Estimates for ideal, clean interfaces

## P-6m2 TaN(11-20) on Im-3m Cs(111)
estimated r2SCAN+rVV10 results
work of separation: 0.82 J/m²

## orthorhombic BaAg$_{2}$ (011) on cubic PbSe (100)
estimated r2SCAN+rVV10 results
remark: this method failed a lab check: work of separation
work of separation: 0.82 J/m²

## rhombohedral PdCoO$_{2}$ (0001) on cubic MnS (100)
estimated r2SCAN+rVV10 results
remark: this method failed a lab check: work of separation
work of separation: 2.65 J/m²

## C15 YRh$_{2}$ (110) on cubic GaN (110)
estimated r2SCAN+rVV10 results
remark: this method failed a lab check: work of separation
work of separation: 2.81 J/m²

## P-4m2 AlGaAs2(001) [zincblende (100)] on Fm-3m NiO(100)
estimated r2SCAN+rVV10 results
work of separation: 1.02 J/m²

## Fm-3m HfN(100) on Pca21 HfO2(100)
estimated r2SCAN+rVV10 results
remark: this method failed a lab check: work of separation
work of separation: 2.2 J/m²

## rhombohedral LaAlO$_{3}$ (11$\bar{2}$0) on cubic RbCaF$_{3}$ (110)
estimated r2SCAN+rVV10 results
work of separation: 1.31 J/m²

## cubic CoSi (100) on tetragonal CrO$_{2}$ (101)
estimated r2SCAN+rVV10 results
work of separation: 2.22 J/m²

## CsCl-type NdZn (110) on rhombohedral NaNO$_{3}$ (11$\bar{2}$0)
estimated r2SCAN+rVV10 results
remark: this method failed a lab check: work of separation
work of separation: 1.41 J/m²

## Pm-3n V3Ge(110) on I4/m Ta4N5(001)
estimated r2SCAN+rVV10 results
work of separation: 4.19 J/m²

## hexagonal YGa$_{2}$ (10$\bar{1}$1) on fcc Pd (100)
estimated r2SCAN+rVV10 results
work of separation: 4 J/m²

## Ru(0001) on TiAl-ended Ti3AlC(111) (antiperovskite structure)
estimated r2SCAN+rVV10 results
remark: this method has passed no lab check, and failed one on pairs that react
work of separation: 5.37 J/m²